| Crystal | Space group | Case | Functional | E$_{vac}$ − E$_{VBM}$ [eV] |
|---|---|---|---|---|
| ordered Sr$_{0.5}$Ba$_{0.5}$Cl$_2$ | I4$_1$/a | (001)-oriented surface | ML-r2SCAN+rVV10 | 7.62 |
| CaMgNbO4F | C2/c | (20-1) surface | ML-r²SCAN | 6.68 |
| ZrSi$_2$O$_6$ | C2/c | (112)-oriented surface | ML-r²SCAN | 7.65 |
| K$_2$SeOF$_4$ | P-1 | (001)-oriented surface | ML-r2SCAN+rVV10 | 6.55 |
| BaV$_2$O$_6$ (barium metavanadate) | P-6m2 | (11-21)-oriented surface | ML-r2SCAN+rVV10 | 7.06 |
| Ca15OsO16 | P4/mmm | (310) surface | ML-r²SCAN | 2.30 |
| Na$_2$MgSnSe$_4$ | I-42m | (102)-oriented surface | ML-r²SCAN | 5.27 |
| TaNbO$_5$ | Pnma | (201)-oriented surface | ML-r²SCAN | 7.71 |
| KTaW6S14 | P-6 | (12-30) surface | ML-r2SCAN+rVV10 | 4.72 |
| Ba$_{24}$Hf$_5$WO$_{36}$ | P-3 | (0001)-oriented surface | ML-r²SCAN | 1.71 |
| KMgPO$_4$ (magnesium potassium phosphate) | P2$_1$ | (101)-oriented surface | ML-r²SCAN | 5.40 |
| BiGe$_{16}$Ti$_6$O$_{44}$(PO$_4$) | C2 | (100)-oriented surface | ML-r²SCAN | 7.64 |
| Cs$_2$Li$_2$GeO$_4$ | P-1 | (101)-oriented surface | ML-r²SCAN | 3.63 |
| KTa(PO$_4$)$_2$ | C2/m | (101)-oriented surface | ML-r²SCAN | 7.37 |
| Li$_2$GeO$_3$ (lithium metagermanate) | C2/c | (001)-oriented surface | ML-r²SCAN | 4.55 |
| Li$_2$Se$_2$ (dilithium diselenide) | P-1 | (2-10)-oriented surface | ML-r²SCAN | 5.06 |
| Al$_2$TeS$_2$ | I4$_1$md | (110)-oriented surface | ML-r2SCAN+rVV10 | 5.72 |
| Sr$_3$CaPtO$_6$ | R-3c | (01-12)-oriented surface | ML-r2SCAN+rVV10 | 3.12 |
| CaCu$_2$F$_2$ | I4$_1$/amd | (100)-oriented surface | ML-r2SCAN+rVV10 | 3.90 |
| CsLiGe$_2$Cl$_6$ | Pa-3 | (100)-oriented surface | ML-r²SCAN | 6.82 |
| PbLa2Te4 | I-42d | (110) surface | ML-r²SCAN | 5.15 |
| SrAu$_2$F$_{12}$ (strontium hexafluoroaurate(V)) | R3 | (11-20)-oriented surface | ML-r2SCAN+rVV10 | 9.85 |
| Sc$_2$Ge$_2$O$_7$ (scandium digermanate) | P2$_1$/m | (101)-oriented surface | ML-r2SCAN+rVV10 | 7.59 |
| Ba2CaBi2 | Pnma | (201) surface | ML-r²SCAN | 3.15 |
| LiZnSbTe4 | I-4 | (100) surface | ML-r²SCAN | 5.26 |
| Na$_2$RbAg$_3$P$_2$ | R-3m | (0001)-oriented surface | ML-r2SCAN+rVV10 | 2.55 |
| Li$_5$TiP$_3$ | C2/c | (100)-oriented surface | ML-r²SCAN | 4.11 |
| CoC5H5O4NS·3H2O | P21 | (100) surface | ML-r2SCAN+rVV10 | 5.10 |
| MgBeS$_2$ | R-3m | (10-14)-oriented surface | ML-r2SCAN+rVV10 | 5.82 |
| Sr3W2O9 | R-3c | (01-12) surface | ML-r²SCAN | 6.81 |
| LiBaN | Pnma | (100) surface | ML-r²SCAN | 1.69 |
| Hf$_2$O(AsO$_4$)$_2$ | C2/m | (010)-oriented surface | ML-r2SCAN+rVV10 | 7.69 |